These calculated values have been blurred a little, so none is exact.

The approximate r2SCAN result for the conduction band discontinuity ΔE_c (positive if higher in Si₀.₇₅Ge₀.₂₅) of the heterojunction formed by Si₀.₇₅Ge₀.₂₅ on (001)-oriented Si (remark: the alloy is an ordered stand-in) is about -0.12 eV.
The value we adopt for the approximate HSE06 E_bind for Te_As⁺¹ + Va_In⁻¹ ⇌ (Te_As-Va_In)⁰ (positive = bound) of Te on As's site next to a vacancy of In in CuAu-I ordered InGaAs2 (P-4m2, an ordered alloy) (remark: v_In can rearrange into a lower defect) is about 0.79 eV.
With approximate HSE06, the E_bind for neutral defects (positive = bound) for the Si-H pair (Si_As–Hᵢ) in gallium monoarsenide is 2.3 eV.
Method: approximate r2SCAN; property: diffusional activation energy; structure: diffusion of Mo-site Al via Mo vacancies in molybdenum; value: 4.3 eV.
As for diffusion of As-site Te via As vacancies in gallium monoarsenide (q = +2) (remark: The guest and the vacancy have formal charges of one sign, so they may repel, and be kept together only by the definition; The lowest form's or the saddle's largest moves, in the smaller cell and then in HSE06, add up to over 0.8 Å, so HSE06's value is less sure), the 3D migration energy barrier E_m with approximate r2SCAN comes out at 2.5 eV.
If approximate r2SCAN is used for a Σ11(113) grain boundary in Cu with O in hole 1 and O in hole 2, in a 2-fold cell, the resulting mean segregation energy ΔE_seg per point defect is about -0.9 eV.
